ML estimates (not simulated directly):

PbZrO3/CaZrO3 heterojunction, strained to LaScO3 (001)
functional: an ML model of a dielectric-dependent hybrid+SOC
remark: this method failed a lab check
conduction-band edge of CaZrO3 above that of PbZrO3: 1.48 eV